ordered Rb0.5Li0.5Br (No. 63) | ML-r2SCAN+rVV10 | vibrational Helmholtz energy A_vib at 298 K -55 meV per atom
Y2Ta9Co3Ni4 (C2/m) | ML-r2SCAN meta-GGA | vibrational Helmholtz energy A_vib at 298 K -28 meV per atom
NdAg5Po2S8 (No. 25) | ML-r2SCAN+rVV10 | vibrational Helmholtz energy A_vib at 298 K -46 meV per atom
AgMg2InS4 (No. 8) | ML-r2SCAN meta-GGA | vibrational Helmholtz energy A_vib at 298 K -14 meV per atom
Cs4Rb2Na6TeW2O15 (No. 2) | ML-r2SCAN meta-GGA | vibrational Helmholtz energy A_vib at 298 K 7 meV per atom
Sr3BiSe3Cl3 (Pnma) | ML-r2SCAN meta-GGA | vibrational Helmholtz energy A_vib at 298 K -46 meV per atom
nitryl fluoride (No. 42) | ML-r2SCAN+rVV10 | vibrational Helmholtz energy A_vib at 298 K 66 meV per atom
La4N2Te2S (No. 12) | ML-r2SCAN+rVV10 | vibrational Helmholtz energy A_vib at 298 K -22 meV per atom
RuAsSe (No. 7) | ML-r2SCAN+rVV10 | vibrational Helmholtz energy A_vib at 298 K 1 meV per atom
Mg2AsSe (No. 160) | ML-r2SCAN meta-GGA | vibrational Helmholtz energy A_vib at 298 K -21 meV per atom
Ac2SmLuO6 (No. 148) | ML-r2SCAN meta-GGA | vibrational Helmholtz energy A_vib at 298 K 3 meV per atom
Ba3Fe2V4O14F2 (No. 12) | ML-r2SCAN+U | vibrational Helmholtz energy A_vib at 298 K 30 meV per atom
ordered LiIn0.5Al0.5Se0.5S1.5 (No. 1) | ML-r2SCAN meta-GGA | vibrational Helmholtz energy A_vib at 298 K 4 meV per atom
ZrTeS2 (No. 11) | ML-r2SCAN+rVV10 | vibrational Helmholtz energy A_vib at 298 K -13 meV per atom
CrNiS2 (No. 148) | ML-r2SCAN meta-GGA | vibrational Helmholtz energy A_vib at 298 K 8 meV per atom
Cu2MoO4 (No. 125) | ML-r2SCAN+U | vibrational Helmholtz energy A_vib at 298 K 19 meV per atom
Rb6Ag8Au4S3O6 (No. 8) | ML-r2SCAN meta-GGA | vibrational Helmholtz energy A_vib at 298 K -42 meV per atom
NaYTe2 (No. 166) | ML-r2SCAN+U | vibrational Helmholtz energy A_vib at 298 K -53 meV per atom
La2Cu2O5 (Pbam) | ML-r2SCAN meta-GGA | vibrational Helmholtz energy A_vib at 298 K 16 meV per atom
Rb2MgFeH6 (P-3m1) | ML-r2SCAN meta-GGA | vibrational Helmholtz energy A_vib at 298 K 97 meV per atom
Ta3Mn4Nb6Ni6 (P-6m2) | ML-r2SCAN meta-GGA | vibrational Helmholtz energy A_vib at 298 K -14 meV per atom
Ba2InO3F (P4/nmm) | ML-r2SCAN meta-GGA | vibrational Helmholtz energy A_vib at 298 K -8 meV per atom
GeFe15 (No. 221) | ML-r2SCAN meta-GGA | vibrational Helmholtz energy A_vib at 298 K 2 meV per atom
Sr4TlZn7B7Pd (Fddd) | ML-r2SCAN meta-GGA | vibrational Helmholtz energy A_vib at 298 K 2 meV per atom
C4H6MgO6 (No. 14) | ML-r2SCAN+rVV10 | vibrational Helmholtz energy A_vib at 298 K 172 meV per atom
Ni3(TaO4)2 (No. 14) | ML-r2SCAN+U | vibrational Helmholtz energy A_vib at 298 K 43 meV per atom
Cs2Rb2SeO5 (No. 136) | ML-r2SCAN meta-GGA | vibrational Helmholtz energy A_vib at 298 K -14 meV per atom
Ca(H2SO4)2(HSO4)2 (P-1) | ML-r2SCAN+rVV10 | vibrational Helmholtz energy A_vib at 298 K 118 meV per atom
K2CdSnS4 (No. 121) | ML-r2SCAN+rVV10 | vibrational Helmholtz energy A_vib at 298 K -27 meV per atom
Ca3MgGe5Bi6O23 (No. 150) | ML-r2SCAN meta-GGA | vibrational Helmholtz energy A_vib at 298 K 26 meV per atom
scandium tribromide (No. 2) | ML-r2SCAN+U+rVV10 | vibrational Helmholtz energy A_vib at 298 K -45 meV per atom
Nb3Al2Ru (P4132) | ML-r2SCAN meta-GGA | vibrational Helmholtz energy A_vib at 298 K 1 meV per atom